Neural-network predictions for materials that may not exist:

We ran ML-r²SCAN on PdMo6GaTa14 (P63/mmc, no. 194) and found that its electrical resistivity times electron mean free path (ρ·λ) for transport along the best axis is 18.3 ×10⁻¹⁶ Ω m².
We ran ML-r²SCAN on W4B3 (Imm2, no. 44) and found that its electrical resistivity times electron mean free path (ρ·λ) for transport along the best axis is 9.0 ×10⁻¹⁶ Ω m².
When PdY6Te2 (P-62m, no. 189) is calculated with ML-r2SCAN+rVV10, the electrical resistivity times electron mean free path (ρ·λ) for transport along the best axis is 14.3 ×10⁻¹⁶ Ω m².
When ZnNi2Ag2 (C2/c, no. 15) is calculated with ML-r²SCAN, the electrical resistivity times electron mean free path (ρ·λ) for transport along the best axis is 10.0 ×10⁻¹⁶ Ω m².
When Cr3LuO (P1) is calculated with ML-r2SCAN+rVV10, the electrical resistivity times electron mean free path (ρ·λ) for transport along the best axis is 32.2 ×10⁻¹⁶ Ω m².
We ran ML-r²SCAN on PtFe2La3 (Pmm2, no. 25) and found that its electrical resistivity times electron mean free path (ρ·λ) for transport along the best axis is 22.5 ×10⁻¹⁶ Ω m².
When CuAgZn6 (Pmm2) is calculated with ML-r²SCAN, the electrical resistivity times electron mean free path (ρ·λ) for transport along the best axis is 8.8 ×10⁻¹⁶ Ω m².
When La3Ag2Zn2As4 (P-3m1) is calculated with ML-r²SCAN, the electrical resistivity times electron mean free path (ρ·λ) for transport along the best axis is 18.6 ×10⁻¹⁶ Ω m².
We ran ML-r²SCAN on Er3Fe2Si3 (Cmcm) and found that its electrical resistivity times electron mean free path (ρ·λ) for transport along the best axis is 28.7 ×10⁻¹⁶ Ω m².
We ran ML-r²SCAN on TiNiAl2 (Cmcm) and found that its electrical resistivity times electron mean free path (ρ·λ) for transport along the best axis is 15.4 ×10⁻¹⁶ Ω m².
We ran ML-r²SCAN on Pt8Os2Co7ScLi3 (P4/mbm, no. 127) and found that its electrical resistivity times electron mean free path (ρ·λ) for transport along the best axis is 12.0 ×10⁻¹⁶ Ω m².
We ran ML-r2SCAN+rVV10 on Bi5Tl7Ti7Br3 (Pbam, no. 55) and found that its electrical resistivity times electron mean free path (ρ·λ) for transport along the best axis is 23.4 ×10⁻¹⁶ Ω m².
We ran ML-r²SCAN on Pt2RhFe3 (P4/mmm, no. 123) and found that its electrical resistivity times electron mean free path (ρ·λ) for transport along the best axis is 10.6 ×10⁻¹⁶ Ω m².
When ZnNi2FeC (I4/m, no. 87) is calculated with ML-r²SCAN, the electrical resistivity times electron mean free path (ρ·λ) for transport along the best axis is 16.7 ×10⁻¹⁶ Ω m².
We ran ML-r²SCAN on AuAgSc (I4mm, no. 107) and found that its electrical resistivity times electron mean free path (ρ·λ) for transport along the best axis is 15.7 ×10⁻¹⁶ Ω m².
When Zn3NbHf4 (P4/mmm, no. 123) is calculated with ML-r²SCAN, the electrical resistivity times electron mean free path (ρ·λ) for transport along the best axis is 11.4 ×10⁻¹⁶ Ω m².
We ran ML-r²SCAN on Cr2Mg9Ca (I41/amd, no. 141) and found that its electrical resistivity times electron mean free path (ρ·λ) for transport along the best axis is 22.8 ×10⁻¹⁶ Ω m².
We ran ML-r²SCAN on Sc5InGe2 (I4/mcm) and found that its electrical resistivity times electron mean free path (ρ·λ) for transport along the best axis is 35.5 ×10⁻¹⁶ Ω m².
We ran ML-r²SCAN on Sr2Pt3ZnBa4 (P-4m2) and found that its electrical resistivity times electron mean free path (ρ·λ) for transport along the best axis is 34.3 ×10⁻¹⁶ Ω m².
When WRu6Mo2MnMg2 (P4mm, no. 99) is calculated with ML-r²SCAN, the electrical resistivity times electron mean free path (ρ·λ) for transport along the best axis is 14.1 ×10⁻¹⁶ Ω m².
When GaZrPd2 (I4/mmm, no. 139) is calculated with ML-r²SCAN, the electrical resistivity times electron mean free path (ρ·λ) for transport along the best axis is 16.6 ×10⁻¹⁶ Ω m².
When Y4Si2Pd (Cmcm, no. 63) is calculated with ML-r2SCAN+rVV10, the electrical resistivity times electron mean free path (ρ·λ) for transport along the best axis is 24.2 ×10⁻¹⁶ Ω m².
We ran ML-r²SCAN on Fe3Ga14Li6Ge3C2 (R-3m, no. 166) and found that its electrical resistivity times electron mean free path (ρ·λ) for transport along the best axis is 39.0 ×10⁻¹⁶ Ω m².
We ran ML-r²SCAN on Lu8AsSe3S4 (R-3m, no. 166) and found that its electrical resistivity times electron mean free path (ρ·λ) for transport along the best axis is 17.1 ×10⁻¹⁶ Ω m².
We ran ML-r²SCAN on YIr2Al5 (Immm) and found that its electrical resistivity times electron mean free path (ρ·λ) for transport along the best axis is 11.5 ×10⁻¹⁶ Ω m².
When CaHf2Fe9Ir15Rh2 (P3) is calculated with ML-r²SCAN, the electrical resistivity times electron mean free path (ρ·λ) for transport along the best axis is 18.1 ×10⁻¹⁶ Ω m².
When Ni3B4 (Immm, no. 71) is calculated with ML-r²SCAN, the electrical resistivity times electron mean free path (ρ·λ) for transport along the best axis is 9.3 ×10⁻¹⁶ Ω m².
When Al4MnGd (Cmcm, no. 63) is calculated with ML-r²SCAN, the electrical resistivity times electron mean free path (ρ·λ) for transport along the best axis is 16.0 ×10⁻¹⁶ Ω m².
We ran ML-r²SCAN on SnTi6Te2 (P-62m, no. 189) and found that its electrical resistivity times electron mean free path (ρ·λ) for transport along the best axis is 27.7 ×10⁻¹⁶ Ω m².
When Mg9Pd11Ga4 (Cmmm) is calculated with ML-r²SCAN, the electrical resistivity times electron mean free path (ρ·λ) for transport along the best axis is 11.4 ×10⁻¹⁶ Ω m².
We ran ML-r2SCAN+rVV10 on HfCuTlTeS2 (Cmcm, no. 63) and found that its electrical resistivity times electron mean free path (ρ·λ) for transport along the best axis is 365 ×10⁻¹⁶ Ω m².
When Tl4La5Se8S5 (C2/m, no. 12) is calculated with ML-r²SCAN, the electrical resistivity times electron mean free path (ρ·λ) for transport along the best axis is 52.3 ×10⁻¹⁶ Ω m².